Estimated by a model fitted to DFT

Fm-3m Al(111) grown on I-42d MgGeAs<sub>2</sub>(110)
functional: estimated r2SCAN+rVV10
remark: this method failed a lab check: work of separation
work of separation W<sub>sep</sub>: 0.99 J m⁻²

Fm-3m LaMg<sub>3</sub>(111) grown on P-6m2 MoC(10-10)
functional: estimated r2SCAN+rVV10
work of separation W<sub>sep</sub>: 3.27 J m⁻²

Pm-3m HfIr<sub>3</sub>(110) grown on Cmcm BaPd(010)
functional: estimated r2SCAN+rVV10
work of separation W<sub>sep</sub>: 2.23 J m⁻²

I-43m Pd<sub>16</sub>S<sub>7</sub>(110) grown on I-4 Ti<sub>3</sub>Ge(110)
functional: estimated r2SCAN+rVV10
work of separation W<sub>sep</sub>: 3.74 J m⁻²

P4/mbm Nb<sub>3</sub>Si<sub>2</sub>(100) grown on Pnma PdGe(101)
functional: estimated r2SCAN+rVV10
work of separation W<sub>sep</sub>: 3.3 J m⁻²

P6<sub>3</sub>/mmc VP(10-10) grown on Fm-3m Co(100)
functional: estimated r2SCAN+rVV10
work of separation W<sub>sep</sub>: 3.42 J m⁻²

P-3m1 Ta<sub>2</sub>C(10-10) grown on I4/mmm La<sub>2</sub>BiO<sub>2</sub>(101)
functional: estimated r2SCAN+rVV10
work of separation W<sub>sep</sub>: 2.35 J m⁻²

Pm-3m NiAl(110) grown on I4/mmm Sr<sub>2</sub>ZnN<sub>2</sub>(001)
functional: estimated r2SCAN+rVV10
remark: this method failed a lab check: work of separation
work of separation W<sub>sep</sub>: 0.99 J m⁻²

Fm-3m BaSe(100) grown on Pmn2<sub>1</sub> AgCd<sub>2</sub>GaS<sub>4</sub>(100)
functional: estimated r2SCAN+rVV10
work of separation W<sub>sep</sub>: 0.92 J m⁻²

P63/mmc Ta2AlC(0001) on I4/m Ga2Te5(101)
functional: estimated r2SCAN+rVV10
remark: this method failed a lab check: work of separation
work of separation W<sub>sep</sub>: 3.07 J m⁻²

Pnnm CrB<sub>4</sub>(101) grown on I4<sub>1</sub>md NbP(001)
functional: estimated r2SCAN+rVV10
work of separation W<sub>sep</sub>: 4.56 J m⁻²

I4/mmm MoSi<sub>2</sub>(101) grown on P4/mmm BaNb<sub>4</sub>O<sub>6</sub>(001)
functional: estimated r2SCAN+rVV10
work of separation W<sub>sep</sub>: 1.52 J m⁻²

R-3m Sr<sub>2</sub>NBr(10-14) grown on I4/mmm Th<sub>2</sub>N<sub>2</sub>Te(103)
functional: estimated r2SCAN+rVV10
work of separation W<sub>sep</sub>: 1.09 J m⁻²

P6<sub>3</sub>/mmc NiSb(0001) grown on P-3m1 La<sub>2</sub>O<sub>3</sub>(0001)
functional: estimated r2SCAN+rVV10
remark: this method failed a lab check: work of separation
work of separation W<sub>sep</sub>: 2.18 J m⁻²

Fm-3m CaS(100) grown on Cmce LaOS(201)
functional: estimated r2SCAN+rVV10
work of separation W<sub>sep</sub>: 0.78 J m⁻²

TiN(001) on a LaOCl(001) substrate
functional: estimated r2SCAN+rVV10
remark: this method failed a lab check: a work of adhesion's change between two substrates
work of separation W<sub>sep</sub>: 0.49 J m⁻²